# Learned estimates of DFT results for known or invented materials (not calculations)

ML-DFT-r2SCAN run on BiSc2S in R-3m, #166 finished: intrinsic resistivity at 300 K = 43 μΩ-cm
ML-PBEsol+SOC run on purple plague in Fm-3m, #225 finished: intrinsic resistivity at 300 K = 6 μΩ-cm
ML-DFT-r2SCAN run on Mn3W in P2/m, #10 finished: intrinsic resistivity at 300 K = 68 μΩ-cm
ML-DFT-r2SCAN run on Sn4Bi in R-3m finished: intrinsic resistivity at 300 K = 16 μΩ-cm
ML-DFT-PBEsol run on HfHoB4 in Pbam, #55 finished: intrinsic resistivity at 300 K = 16 μΩ-cm
ML-DFT-PBEsol run on FeNb2Ge in P4_2/nmc, #137 finished: intrinsic resistivity at 300 K = 91 μΩ-cm
ML-DFT-r2SCAN run on AlZn4Ag2Li in P4/mmm, #123 finished: intrinsic resistivity at 300 K = 7 μΩ-cm
ML-DFT-r2SCAN run on Os2Ir4ZnSm in P4mm, #99 finished: intrinsic resistivity at 300 K = 34 μΩ-cm
ML-DFT-r2SCAN run on WMnPt4 in P4/mmm finished: intrinsic resistivity at 300 K = 13 μΩ-cm
ML-DFT-r2SCAN run on PtSiBi in C2/m, #12 finished: intrinsic resistivity at 300 K = 26 μΩ-cm
ML-DFT-PBEsol run on EuPd in Cmcm finished: intrinsic resistivity at 300 K = 15 μΩ-cm
ML-DFT-r2SCAN run on Ni9Al3Sb2Se6 in Pm-3m, #221 finished: intrinsic resistivity at 300 K = 52 μΩ-cm
ML-DFT-r2SCAN run on AuPdSm in P-62m, #189 finished: intrinsic resistivity at 300 K = 33 μΩ-cm
ML-DFT-r2SCAN run on Sc13HfGe10B6 in Cmce, #64 finished: intrinsic resistivity at 300 K = 59 μΩ-cm
ML-DFT-r2SCAN run on AlPdTm in Pnma, #62 finished: intrinsic resistivity at 300 K = 29 μΩ-cm
ML-DFT-r2SCAN run on OsLa2Ge2 in C2/m, #12 finished: intrinsic resistivity at 300 K = 208 μΩ-cm
ML-DFT-PBEsol run on Ca3Mn5Nb8Sn3C8 in P4/nmm finished: intrinsic resistivity at 300 K = 64 μΩ-cm
ML-DFT-PBEsol run on P3Pd17Pt4 in I4/mmm, #139 finished: intrinsic resistivity at 300 K = 27 μΩ-cm
ML-DFT-r2SCAN run on CoVP2 in P6_3/mmc, #194 finished: intrinsic resistivity at 300 K = 31 μΩ-cm
ML-DFT-r2SCAN run on RuLiGe in Cmcm, #63 finished: intrinsic resistivity at 300 K = 20 μΩ-cm
ML-DFT-PBEsol run on Hf6CN2 in P-31m finished: intrinsic resistivity at 300 K = 64 μΩ-cm
ML-DFT-r2SCAN run on BaCoGa in P21/m finished: intrinsic resistivity at 300 K = 85 μΩ-cm
ML-DFT-r2SCAN run on Mn5Gd3Ba3Sb7 in P6_3mc, #186 finished: intrinsic resistivity at 300 K = 117 μΩ-cm
ML-DFT-r2SCAN run on Ti4SiB4N in R-3m, #166 finished: intrinsic resistivity at 300 K = 28 μΩ-cm